amorphous Al-Zr-Sr-O (cation ratio Al:Zr:Sr = 66:30:4) was studied in ML-r²SCAN+rVV10 (remark: a learned potential made the glass), where its density equals 4.03 g/cm³. Within ML-r²SCAN+rVV10, amorphous Al-Ti-P-O (cation ratio Al:Ti:P = 68:23:9) (remark: a learned potential made the glass) is found to have a density of 3.27 g/cm³. Within ML-r²SCAN+rVV10, amorphous germanium-arsenic-antimony-tellurium (10 at.% Ge, 27 at.% As, 19 at.% Sb and 44 at.% Te) (remark: a learned potential made the glass) is found to have a density of 5.53 g/cm³. Within ML-r²SCAN+rVV10, amorphous In30Ti13.5O25.4N31.1 (remark: a learned potential made the glass) is found to have a density of 6.03 g/cm³. Within ML-r²SCAN+rVV10, amorphous Y-Nb-O (cation ratio Y:Nb = 67:33) (remark: a learned potential made the glass) is found to have a density of 5.17 g/cm³. amorphous Si24.2B13O52.8N10.1 was studied in ML-r²SCAN+rVV10 (remark: a learned potential made the glass), where its density equals 2.17 g/cm³. Within ML-DFT (r2SCAN), amorphous niobium-tungsten (54 at.% Nb and 46 at.% W) (remark: a learned potential made the glass) is found to have a density of 12.82 g/cm³. Within ML-r²SCAN+rVV10, amorphous (Bi0.65In0.2Ga0.15)2O3 (remark: a learned potential made the glass) is found to have a density of 7.72 g/cm³. amorphous Se80Ge12Sn8 oxide was studied in ML-r²SCAN+rVV10 (remark: a learned potential made the glass), where its density equals 4.28 g/cm³. Within ML-r²SCAN+rVV10, amorphous tantalum-sulfur (82 at.% Ta and 18 at.% S) (remark: a learned potential made the glass) is found to have a density of 14.70 g/cm³. Within ML-r²SCAN+rVV10, amorphous germanium-silicon-tellurium-sulfur (11 at.% Ge, 13 at.% Si, 36 at.% Te and 40 at.% S) (remark: a learned potential made the glass) is found to have a density of 3.71 g/cm³. amorphous Ni85Zn15 oxide was studied in ML-r²SCAN+rVV10 (remark: a learned potential made the glass), where its density equals 5.73 g/cm³. Within ML-DFT (r2SCAN), amorphous tungsten-yttrium-boron (54 at.% W, 14 at.% Y and 32 at.% B) (remark: a learned potential made the glass) is found to have a density of 12.80 g/cm³. Within ML-r²SCAN+rVV10, amorphous Al24Ga3S73 (remark: a learned potential made the glass) is found to have a density of 2.33 g/cm³. amorphous Ge39Se46S15 was studied in ML-r²SCAN+rVV10 (remark: a learned potential made the glass), where its density equals 4.11 g/cm³. Within ML-r²SCAN+rVV10, amorphous IGTO (Ga:In:Sn = 47:37:16) (remark: a learned potential made the glass) is found to have a density of 6.16 g/cm³.